Q: What does ML-r2SCAN give for rhombohedral Y2AlCuSi4Ni2 in R3m, #160?
A: The Fermi velocity vF (rms) is 6.57 ×10⁵ m/s.

Task: estimate the ML-r2SCAN result for hexagonal SrRh3Ag2 in P6/mmm, #191.
Answer: Fermi velocity vF (rms) 3.70 ×10⁵ m/s

Task: estimate the ML-r2SCAN result for CsFe8 in P6222.
Answer: Fermi velocity vF (rms) 3.01 ×10⁵ m/s

Q: What does ML-r2SCAN give for monoclinic Zr6Nb3Mo in P21/m, #11?
A: The Fermi velocity vF (rms) is 2.22 ×10⁵ m/s.

Q: What does ML-r2SCAN give for tetragonal Ga5WRu4 in P4/mmm, #123?
A: The Fermi velocity vF (rms) is 5.26 ×10⁵ m/s.

Q: What does ML-r2SCAN give for Mo3Fe3B4 in Amm2?
A: The Fermi velocity vF (rms) is 2.80 ×10⁵ m/s.

Q: What does ML-r2SCAN give for rhombohedral CaCu3Al9 in R32, #155?
A: The Fermi velocity vF (rms) is 7.06 ×10⁵ m/s.

Q: What does ML-r2SCAN give for TaCoRh6 in Amm2?
A: The Fermi velocity vF (rms) is 3.04 ×10⁵ m/s.

Q: What does ML-r2SCAN give for tetragonal MoAg9Sn2 in P4/mmm, #123?
A: The Fermi velocity vF (rms) is 6.32 ×10⁵ m/s.

Task: estimate the ML-r2SCAN+rVV10 result for monoclinic CrIn2Sb2Se8 in C2/m, #12.
Answer: Fermi velocity vF (rms) 2.50 ×10⁵ m/s

Q: What does ML-r2SCAN+rVV10 give for trigonal ThScGaAs in P3, #143?
A: The Fermi velocity vF (rms) is 2.87 ×10⁵ m/s.

Q: What does ML-r2SCAN give for triclinic Sc3MoMn8 in P1, #1?
A: The Fermi velocity vF (rms) is 1.06 ×10⁵ m/s.

Q: What does ML-r2SCAN give for tetragonal ZnRuRhSi2 in I-4m2, #119?
A: The Fermi velocity vF (rms) is 5.77 ×10⁵ m/s.

Q: What does ML-r2SCAN give for tetragonal Ca5AlP3Pt7Rh in I-4m2, #119?
A: The Fermi velocity vF (rms) is 3.87 ×10⁵ m/s.

Q: What does ML-r2SCAN give for trigonal Na4Ca2Ag2As5 in P-3m1, #164?
A: The Fermi velocity vF (rms) is 4.55 ×10⁵ m/s.

Q: What does ML-r2SCAN+rVV10 give for monoclinic Sr8RhPd2 in C2/m, #12?
A: The Fermi velocity vF (rms) is 3.57 ×10⁵ m/s.

Task: estimate the ML-r2SCAN result for tetragonal AlRu2Pd in P4/mmm, #123.
Answer: Fermi velocity vF (rms) 4.81 ×10⁵ m/s

Q: What does ML-r2SCAN give for orthorhombic Y2Pd2Ir in Immm, #71?
A: The Fermi velocity vF (rms) is 4.73 ×10⁵ m/s.

Q: What does ML-r2SCAN give for orthorhombic Cu14GaGe in Amm2, #38?
A: The Fermi velocity vF (rms) is 7.67 ×10⁵ m/s.

Task: estimate the ML-r2SCAN result for triclinic Ta3WMo8 in P1, #1.
Answer: Fermi velocity vF (rms) 7.45 ×10⁵ m/s

Q: What does ML-r2SCAN give for Sc4RuCu2 in R-3m?
A: The Fermi velocity vF (rms) is 3.40 ×10⁵ m/s.

Task: estimate the ML-r2SCAN result for tetragonal Zn6IrPt in P4/mmm, #123.
Answer: Fermi velocity vF (rms) 8.9 ×10⁵ m/s

Task: estimate the ML-r2SCAN result for orthorhombic Sc4NiAs2 in Cmcm, #63.
Answer: Fermi velocity vF (rms) 2.50 ×10⁵ m/s

Q: What does ML-r2SCAN give for tetragonal Ca2Cu4Rh3Ge in P-4m2, #115?
A: The Fermi velocity vF (rms) is 4.51 ×10⁵ m/s.